ML-r²SCAN+rVV10 gives amorphous Si<sub>0.6</sub>Ti<sub>0.21</sub>Al<sub>0.19</sub>O<sub>1.905</sub> (remark: a learned potential made the glass) a gravimetric density of 2.56 g cm⁻³.
ML-r²SCAN+rVV10 with HSE06 band edges gives Tl(0001) on rhombohedral trifluoride-type AlF<sub>3</sub>(10−10) an n-type barrier height of 1.51 eV.
ML-r²SCAN predicts that the (20-23) surface of BaAgAs [P63/mmc] (from the bulk band edges) has a valence band maximum below the vacuum level of 2.83 eV.
an ML model of a dielectric-dependent hybrid with spin–orbit coupling predicts that CaHfO3/K0.5Ag0.5NbO3 on PbHfO3(001) (remark: this method failed a lab check) has a valence-band edge of CaHfO<sub>3</sub> above that of K<sub>0.5</sub>Ag<sub>0.5</sub>NbO<sub>3</sub> of -0.81 eV.
ML-r²SCAN+rVV10 predicts that single-layer WSSe (Se side down) on a Pd(111) electrode has an ideal work of separation (unrelaxed) of 1.16 J/m2.
ML-HSE gives Ni<sub>2</sub>O<sub>4</sub>Si [C2/m] an estimated E<sub>g</sub> of 4.51 eV.
ML-r²SCAN predicts that Pb5Zr3Ti2O15 [R3m] has an estimated E<sub>g</sub> of 3.10 eV.
ML-r²SCAN+rVV10 with HSE06 band edges gives Mo(110) on Sn-ended orthorhombic perovskite-type CaSnO<sub>3</sub>(010) an n-type barrier height of 0.72 eV.
ML-r²SCAN+rVV10 with HSE06 band edges predicts that Im-3m Mo(100) on I4/mmm Ba3In2O6(001) (remark: this method failed a lab check) has an n-type barrier height of -0.39 eV.
ML-r²SCAN predicts that amorphous Fe54B46 oxide (remark: a learned potential made the glass) has a total dielectric constant (electronic + ionic) of 9.2.
ML-r²SCAN+rVV10 gives F<sub>2</sub>Ir<sub>3</sub>Se<sub>2</sub> [Cmmm] a shear modulus of elasticity of 28.2 GPa.
ML-r²SCAN+rVV10 with HSE06 band edges gives Ia-3 Y2O3(110) on P63/mmc MoS2(0001) a valence-band edge of Y<sub>2</sub>O<sub>3</sub> above that of MoS<sub>2</sub> of -0.59 eV.
ML-HSE predicts that the (110) surface of Ba2InTaO6 [Fm-3m] (from the bulk band edges) has a valence band maximum below the vacuum level of 7.02 eV.
ML-r²SCAN+rVV10 with HSE06 band edges predicts that Rh(001) on YVO4(110) (zircon structure) has an n-type barrier height of 0.69 eV.
ML-r²SCAN+D3 gives amorphous Sb<sub>54</sub>Te<sub>46</sub> (remark: a learned potential made the glass) an estimated E<sub>g</sub> (without band tails) of 0.90 eV.
ML-r²SCAN+U gives double perovskite Ba<sub>2</sub>HoO<sub>6</sub>Ta (at 300 K) a κ<sub>L</sub> (isotopically pure) of 4.2 W/m-K.
ML-GGA-PBEsol predicts that Be<sub>2</sub>Bi<sub>3</sub>Cu<sub>3</sub>Mg [R32] has an intrinsic resistivity at 300 K of 25.2 uOhm cm.
ML-r²SCAN+rVV10 gives Hg<sub>3</sub>Mg<sub>4</sub>SeTe<sub>6</sub> [Pmmm] a shear modulus of elasticity of 12.5 GPa.
ML-r²SCAN+rVV10 gives the (01-12) surface of Li2BeF4 [R-3] a valence band maximum below the vacuum level of 8.79 eV.
an ML model of a dielectric-dependent hybrid with spin–orbit coupling predicts that YScO3/Sr0.5Pb0.5HfO3 on Sr0.5Ca0.5Zr0.25Ti0.75O3(001) (remark: this method failed a lab check) has a valence-band edge of YScO<sub>3</sub> above that of Sr<sub>0.5</sub>Pb<sub>0.5</sub>HfO<sub>3</sub> of -0.79 eV.
ML-r²SCAN+rVV10 with HSE06 band edges predicts that the hexagonal Nd(0001)/rhombohedral Ca<sub>2</sub>PI(10-14) contact, lattice match 4 (remark: this method failed a lab check; 4f levels left out) has an n-type barrier height of 0.27 eV.
ML-r²SCAN+rVV10 predicts that fcc Pd(111) with a cubic Rb<sub>2</sub>PbCl<sub>6</sub>(100) overlayer (remark: this method failed a lab check) has an interface separation energy of 0.84 J/m2.
ML-r²SCAN+rVV10 with HSE06 band edges predicts that Nd<sub>Cd</sub> in CdInPS [R3m] (remark: further charges may be stable; 4f levels left out) has a (+/0) CTL above the VBM of 1.57 eV.
ML-r²SCAN+rVV10 predicts that a (100)-oriented surface of Cd<sub>2</sub>Mo<sub>3</sub>N<sub>12</sub>Sn<sub>3</sub>Zn<sub>4</sub> [P-1] has a valence band maximum below the vacuum level of 4.62 eV.
ML-r²SCAN+rVV10 gives the (116) surface of Zn2SiAs2Se [I-4m2] a valence band maximum below the vacuum level of 5.41 eV.
ML-r²SCAN gives an amorphous SiO<sub>2</sub>/HfO<sub>2</sub> stack with an oxide layer whose cations are 75% strontium and 25% yttrium (remark: a learned potential made the glass; this method failed a lab check; the HfO2 is largely crystalline) a shift in threshold voltage of -1.012 V.
an ML model of a learned potential predicts that amorphous Sc<sub>0.44</sub>Si<sub>0.35</sub>Al<sub>0.17</sub>Y<sub>0.04</sub>O<sub>x</sub>N<sub>y</sub> (N/(N+O) = 0.17) has a specific mass of 3.30 g cm⁻³.
ML-r²SCAN gives Nb3Au2 on ZnO(10-10) an interface energy of 0.44 J/m2.
ML-HSE predicts that EuAlO2Cl [Cmcm] has an estimated E<sub>g</sub> of 2.57 eV.
ML-r²SCAN+rVV10 gives tetragonal Ga<sub>2</sub>Te<sub>5</sub>(101) with a cubic ScN(100) overlayer (remark: this method failed a lab check) an interface separation energy of 0.70 J/m2.
ML-r²SCAN+rVV10 predicts that monolayer MoTe2 on AuAl2(111) has an ideal work of separation (unrelaxed) of 0.63 J/m2.
ML-r²SCAN predicts that CrIrV<sub>6</sub> [I4/mmm] has a compression modulus of 210 GPa.